Estimates for ideal, clean interfaces

Zn(0001) on Al-ended Nb2AlC(0001) (211 MAX structure) by surrogate r²SCAN+rVV10 (remark: this method has passed no lab check, and failed one on pairs that react) => reversible work per unit area to separate the interface into two free surfaces 1.81 J/m2
CoGa(110)/Ru(0001) by surrogate r²SCAN+rVV10 => work per unit area to separate the interface into two free surfaces 4.56 J/m2
Hf2N2S(01-11)/SiO2(110) [I-42d] by surrogate r²SCAN+rVV10 => work per unit area to separate the interface into two free surfaces 1.68 J/m2
YCuS2(100)/LaCuOSe(102) by surrogate r²SCAN+rVV10 => work per unit area to separate the interface into two free surfaces 0.94 J/m2
YSb(100)/Ca4Bi2O(001) by surrogate r²SCAN+rVV10 (remark: this method failed a lab check: work of separation) => work per unit area to separate the interface into two free surfaces 0.48 J/m2
WC(11-20)/YB6(111) by surrogate r²SCAN+rVV10 => work per unit area to separate the interface into two free surfaces 3.54 J/m2
NaCl(110)/BiAlO3(11-20) by surrogate r²SCAN+rVV10 => work per unit area to separate the interface into two free surfaces 1 J/m2
Hf5Si3(10-11)/NiAl(110) by surrogate r²SCAN+rVV10 => work per unit area to separate the interface into two free surfaces 3 J/m2
ZrC(100)/Fe3Al2Si4(021) by surrogate r²SCAN+rVV10 => work per unit area to separate the interface into two free surfaces 2.58 J/m2
Ba2BiSbO6(11-20)/TiS2(0001) by surrogate r²SCAN+rVV10 => work per unit area to separate the interface into two free surfaces 0.35 J/m2
Cu3Au(111) on Zr-ended Zr2SnC(0001) by surrogate r²SCAN+rVV10 (remark: this method has passed no lab check, and failed one on pairs that react) => reversible work per unit area to separate the interface into two free surfaces 3.75 J/m2
Fm-3m NdSb(100) on Fm-3m Al(111) by surrogate r²SCAN+rVV10 => work per unit area to separate the interface into two free surfaces 1.14 J/m2
TiN(001) on C49-type TiSi2(010) by surrogate r²SCAN+rVV10 (remark: this method has passed no lab check, and failed one on pairs that react) => reversible work per unit area to separate the interface into two free surfaces 2 J/m2
tetragonal MoO2(001)/TaTe2(20-1) by surrogate r²SCAN+rVV10 => work per unit area to separate the interface into two free surfaces 0.67 J/m2
Cu3Au(100)/TbTe(100) by surrogate r²SCAN+rVV10 => work per unit area to separate the interface into two free surfaces 1.78 J/m2
Pt2Si(100)/CaNb2O4(100) by surrogate r²SCAN+rVV10 (remark: this method failed a lab check: work of separation) => work per unit area to separate the interface into two free surfaces 1.88 J/m2